Learned estimates of DFT results for real and hypothetical materials.

ML-r2SCAN meta-GGA run on Sr2CoMoO6 (strontium cobalt molybdenum oxide) (Fm-3m, no. 225), (110) facet finished: ionization potential = 4.79 eV
ML-r2SCAN+U run on K3MoO5 (potassium molybdenum oxide) (Pna2_1, no. 33) finished: compression modulus = 26.9 GPa
ML-r2SCAN+rVV10 with HSE06 band edges run on orthorhombic iron diphosphide (101)/monoclinic gallium oxide (100) finished: valence band step from Ga2O3 to FeP2 = 2.97 eV
ML-r2SCAN with HSE06's shift run on amorphous Ta0.74Hf0.15Zr0.11Ox (remark: a learned potential made the glass; this method failed a lab check) finished: estimated Tauc bandgap Eg = 4.72 eV
ML-DFT (PBEsol) run on PaAl2Ge (protactinium aluminum germanide) (Cm, no. 8), (112) facet finished: work function Φ = 3.89 eV
ML-r2SCAN+rVV10 run on amorphous hafnium lutetium oxynitride (Hf0.74Lu0.26O0.748N0.748) (remark: a learned potential made the glass) finished: per-atom formation energy = -2.71 eV atom⁻¹
ML-r2SCAN with HSE06's shift run on amorphous lutetium aluminum oxynitride (Lu0.88Al0.12O0.158N0.895) (remark: a learned potential made the glass; this method failed a lab check) finished: estimated Tauc bandgap Eg = 2.83 eV
ML-HSE06 hybrid DFT run on ordered Ba0.5Ca0.5O (Pnma, no. 62), manganese atom occupying a calcium lattice site (Mn_Ca) (remark: further charges may be stable) finished: donor level (+/0) above Ev = 1.88 eV
ML-r2SCAN meta-GGA run on amorphous Zr39Al37Ga20Bi4 oxide (remark: a learned potential made the glass) finished: dielectric constant κ (static) = 15.6
ML-r2SCAN meta-GGA run on Ti5BeSb2 (I4/mcm) finished: compression modulus = 123 GPa
ML-r2SCAN meta-GGA run on film of MgLa on boron phosphide (001) finished: specific interface energy γi = -0.66 J m-2
ML-r2SCAN+rVV10 run on Ta(110) on BaO(110) (rock salt structure) (remark: this method failed a lab check) finished: work of separation W_sep = 1.91 J m-2